Surrogate-model predictions

Task: estimate the surrogate r²SCAN+rVV10 result for a film of tetragonal FePt(101) on cubic La(111).
Answer: work of separation (WoS) 3.54 J/m²

Task: estimate the surrogate r²SCAN+rVV10 result for P63/mmc Tc(0001) on P-3m1 PtTe2(0001).
Answer: work of separation (WoS) 1.98 J/m²

Task: estimate the surrogate r²SCAN+rVV10 result for a film of orthorhombic PtGe2(110) on orthorhombic TiB(001).
Answer: work of separation (WoS) 3.2 J/m²

Q: What does surrogate r²SCAN+rVV10 give for a film of cubic FeCo(110) on orthorhombic La2TiO5(001) (remark: this method failed a lab check: work of separation)?
A: The work of separation (WoS) is 1.48 J/m².

Q: What does surrogate r²SCAN+rVV10 give for a film of orthorhombic Nb3B4(001) on tetragonal TaO2(110)?
A: The work of separation (WoS) is 2.55 J/m².

Q: What does surrogate r²SCAN+rVV10 give for a film of rhombohedral PtCoO2(0001) on cubic BAs(100) (remark: this method failed a lab check: work of separation)?
A: The work of separation (WoS) is 4.69 J/m².

Task: estimate the surrogate r²SCAN+rVV10 result for a film of trigonal Ti2O(10-10) on tetragonal W2B(101).
Answer: work of separation (WoS) 5.49 J/m²

Task: estimate the surrogate r²SCAN+rVV10 result for a film of hexagonal Ni3N(0001) on orthorhombic BaH2(001) (remark: this method failed a lab check: work of separation).
Answer: work of separation (WoS) 1.66 J/m²

Task: estimate the surrogate r²SCAN+rVV10 result for a film of tetragonal ZnIn2Se4(001) on cubic NaCl(100).
Answer: work of separation (WoS) 0.46 J/m²

Task: estimate the surrogate r²SCAN+rVV10 result for a film of cubic BaNbO3(110) on cubic Cu2O(110) (remark: this method failed a lab check: work of separation).
Answer: work of separation (WoS) 1.4 J/m²

Task: estimate the surrogate r²SCAN+rVV10 result for a film of cubic Cr(100) on orthorhombic CoGe2(111).
Answer: work of separation (WoS) 3.12 J/m²

Task: estimate the surrogate r²SCAN+rVV10 result for a film of cubic LaMg(100) on tetragonal YSi2(001).
Answer: work of separation (WoS) 2.68 J/m²

Task: estimate the surrogate r²SCAN+rVV10 result for a film of rhombohedral ZnSnF6(01-12) on hexagonal Al5C3N(0001).
Answer: work of separation (WoS) 0.57 J/m²

Task: estimate the surrogate r²SCAN+rVV10 result for P63/mmc Mg(0001) on F-43m InP(111)A (remark: this method failed a lab check: work of separation).
Answer: work of separation (WoS) 1.08 J/m²

Q: What does surrogate r²SCAN+rVV10 give for a film of cubic TmIn3(100) on cubic HoAs(100)?
A: The work of separation (WoS) is 1.29 J/m².

Q: What does surrogate r²SCAN+rVV10 give for a film of cubic BaSnO3(100) on tetragonal LaOF(100)?
A: The work of separation (WoS) is 1.51 J/m².

Q: What does surrogate r²SCAN+rVV10 give for a film of orthorhombic Nb2C(100) on orthorhombic RuB2(100)?
A: The work of separation (WoS) is 3.69 J/m².

Q: What does surrogate r²SCAN+rVV10 give for a film of cubic Cr(111) on tetragonal Cu2S(100) (remark: this method failed a lab check: work of separation)?
A: The work of separation (WoS) is 2.47 J/m².

Task: estimate the surrogate r²SCAN+rVV10 result for a film of cubic HoHg(111) on trigonal BaZnO2(10-10) (remark: this method failed a lab check: work of separation).
Answer: work of separation (WoS) 2.88 J/m²

Q: What does surrogate r²SCAN+rVV10 give for a film of hexagonal Hf5Si3(10-10) on rhombohedral Ti5Al2C3(0001)?
A: The work of separation (WoS) is 4.21 J/m².

Task: estimate the surrogate r²SCAN+rVV10 result for a film of tetragonal Nb3B2(100) on tetragonal RuO2(110).
Answer: work of separation (WoS) 4.9 J/m²

Q: What does surrogate r²SCAN+rVV10 give for a film of tetragonal Ta3B2(100) on cubic Ca3SnO(110) (remark: this method failed a lab check: work of separation)?
A: The work of separation (WoS) is 1.85 J/m².

Q: What does surrogate r²SCAN+rVV10 give for a film of cubic LaNi2(100) on cubic YPt3(100)?
A: The work of separation (WoS) is 3.77 J/m².

Task: estimate the surrogate r²SCAN+rVV10 result for a film of monoclinic NbAs2(001) on tetragonal CuAl2(101).
Answer: work of separation (WoS) 2.6 J/m²